Estimates, from a fitted model

# ML-estimated zero-frequency dielectric constant; ML-estimated formation enthalpy [eV/atom]
KTaN2: 16 -1.02
Al3Ag3Hg2Se8: 12 -0.58
PbGeSO6: 25 -1.60
B3GdO10Sr4: 11 -3.25
Eu3As6O6N8: 11 -1.02
BaTi(PO4)2: 13 -2.99
EuTiNbO6: 34 -3.29
Y2W3O12: 7.7 -2.76
BaC2Br2O2: 6.0 -1.50
Ba3CdV2O9: 18 -2.83
HoCaO3: 19 -3.42
Sr5Ta2.63Nb1.37O15: 34 -3.29
Li5CoHO4: 9 -1.82
Ba2Sb4Cd3O15: 16 -1.93
Na2NiTiO4: 13 -2.32
Ti0.95Mn0.05O2: 57 -3.21
SrMnF6: 9 -3.20
Cr4Sb2O15: 7.5 -1.60
PbTe0.9Hf0.1O3: 32 -1.33
Ca3.6Sr0.4AlB3O10: 9 -3.23
Tb3NbO7 [Cmcm, #63]: 26 -3.63
Sb2Te2.1O0.9: 120 -0.46
Ba1.92Nd0.04Ce0.04MgGe1.08Si0.92O7: 9 -3.03
TlRhO2: 24 -0.87
La3Y2GaCuO10: 20 -3.26
CdH4N2: 6.8 -0.15
Ho2Ge3N4O3: 12 -1.65
KNa4DyP2O9: 8 -2.75
K2Mn(SO4)2: 7.0 -2.02
HoSeO4: 10 -2.31
NbPF8O: 4.7 -2.92
CuGeO4: 7.1 -1.15